Estimated by a model fitted to DFT

[ML-r2SCAN+rVV10] Bi2TeO6(110) [Cmce]/SrGeTeO6(11-20) [P312]: separation work = 1.62 J/m^2
[ML-r2SCAN+rVV10] LaZn(110) [Pm-3m]/LaNi2(111) [Fd-3m]: separation work = 1.85 J/m^2
[ML-r2SCAN+rVV10] I41/amd Mo2N(001) on P-4m2 CdZnTe2(100) [zincblende (110)] (remark: this method failed a lab check: work of separation): separation work = 1.55 J/m^2
[ML-r2SCAN+rVV10] Tl(0001) bonded to SrMoO4(112) (remark: this method failed a lab check: a work of adhesion's change between two substrates): ideal work of separation (W_sep) = 0.47 J/m^2
[ML-r2SCAN+rVV10] TiTc(111) [Pm-3m]/Li3P(10-10) [P63/mmc] (remark: this method failed a lab check: work of separation): separation work = 2.38 J/m^2
[ML-r2SCAN+rVV10] I4/m Nb21S8(100) on P42/nmc Nb4O5(101): separation work = 2.59 J/m^2
[ML-r2SCAN+rVV10] HfO2(001) [Pbca]/NdN(100) [Fm-3m]: separation work = 1.89 J/m^2
[ML-r2SCAN+rVV10] Fm-3m YP(100) on Pnma CaZrO3(010) (remark: this method failed a lab check: work of separation): separation work = 1.91 J/m^2
[ML-r2SCAN+rVV10] Ti2InN(0001) [P63/mmc]/HoHg(111) [Pm-3m]: separation work = 3.16 J/m^2
[ML-r2SCAN+rVV10] Pt3Ge2(100) [Pnma]/AuZn(111) [Pm-3m]: separation work = 2.8 J/m^2
[ML-r2SCAN+rVV10] V3Sb(100) [Pm-3n]/Sc3InN(100) [Pm-3m]: separation work = 2.8 J/m^2
[ML-r2SCAN+rVV10] ThIr5(10-10) [P6/mmm]/TiGe2(010) [Fddd]: separation work = 3.68 J/m^2
[ML-r2SCAN+rVV10] Im-3m Fe(110) on I4/mmm Pr2O2Te(101) (remark: this method failed a lab check: work of separation): separation work = 1.27 J/m^2
[ML-r2SCAN+rVV10] I4/mmm ZrAl3(001) on P63/mmc TaS2(0001): separation work = 1.62 J/m^2
[ML-r2SCAN+rVV10] Ta6S(100) [C2/c]/Re(0001) [P63/mmc]: separation work = 4.44 J/m^2
[ML-r2SCAN+rVV10] Rh2P(111) [Fm-3m]/Y3Ge5(010) [Fdd2]: separation work = 2.32 J/m^2
[ML-r2SCAN+rVV10] C2/c SrSiO3(11-1) on Immm K2PtS2(001): separation work = 0.32 J/m^2
[ML-r2SCAN+rVV10] Pm-3m SrHg(111) on Fd-3m MgAl2O4(111) (remark: this method failed a lab check: work of separation): separation work = 2.59 J/m^2
[ML-r2SCAN+rVV10] Zr2Si(001) [I4/mcm]/V3B4(112) [Immm]: separation work = 4.24 J/m^2
[ML-r2SCAN+rVV10] I4/m Ti4O5(101) on Pna21 BiInO3(010) (remark: this method failed a lab check: work of separation): separation work = 3.53 J/m^2
[ML-r2SCAN+rVV10] SrS2(001) [I4/mcm]/MnO2(100) [P42/mnm]: separation work = 1.33 J/m^2
[ML-r2SCAN+rVV10] LaRh2(111) [Fd-3m]/Pd13Te3(111) [Fd-3m]: separation work = 3.67 J/m^2
[ML-r2SCAN+rVV10] YSe(100) [Fm-3m]/KMgH3(110) [Pm-3m] (remark: this method failed a lab check: work of separation): separation work = 0.94 J/m^2
[ML-r2SCAN+rVV10] ThRh3(100) [Pm-3m]/AgCuS(010) [Cmcm] (remark: this method failed a lab check: work of separation): separation work = 3.31 J/m^2